Neural-network predictions for real and hypothetical materials (not simulated directly):

We ran ML-r2SCAN on a learned potential's paths on interstitial Ca diffusion in Ca3In2O6 (#139) (ion charge: 2, path: the easiest) and found that its migration barrier is 0.51 eV.
We ran ML-r2SCAN with HSE06 band edges on TaNi2 on 4H-SiC(0001) (remark: this method failed a lab check) and found that its electron barrier is 1.42 eV.
When non-crystalline germanium-antimony-sulfur (9 at.% Ge, 18 at.% Sb and 73 at.% S) is calculated with ML-DFT-HSE06 (remark: a learned potential made the glass), the estimated gap without tail states is 2.39 eV.
We ran ML-r2SCAN with HSE06's shift on amorphous Ta71Mg22La7 oxynitride with 43% N (remark: a learned potential made the glass; this method failed a lab check) and found that its estimated Tauc gap is 3.39 eV.